Output of a DFT surrogate (not calculations)

YPt₇Sb₂P₂ [I4/mmm, #139] by ML-hybrid DFT (HSE06) => predicted energy band gap 0.00 eV
Ca-Zr-Pt-Zn compound Ca₂Zr₄Pt₄Zn₅ [R3m, #160] by ML-DFT (r2SCAN) => formation energy -0.74 eV per atom
strontium silver selenide SrAgSe [Pnma, #62] by ML-DFT (r2SCAN) => plasma frequency ωp 2.34 eV
NbCr2 on Si(110), with segregated B by ML-DFT (r2SCAN) => interfacial energy σ 0.37 J/m²
vanadium palladium germanide V₂Pd₂Ge₉ [Pbam, #55] by ML-DFT (r2SCAN) => G 65 GPa
RaYCo2O5 [P4/mmm], neutral Y vacancy, Y-rich by ML-r²SCAN+U => formation enthalpy 10.72 eV
a-In₀.₉Hf₀.₁O₁.₅₅ on top of MoS₂ monolayer by ML-r²SCAN with hybrid band edges (remark: a learned potential made the glass; this method failed a lab check) => conduction band discontinuity ΔEc (positive if higher in In₀.₉Hf₀.₁O₁.₅₅) -0.55 eV
radium molybdenum oxide RaMoO₄ [P3, #143], O-site vacancy by ML-r²SCAN with HSE06 band edges (remark: further charges may be stable) => donor level (+1/0) above Ev 3.87 eV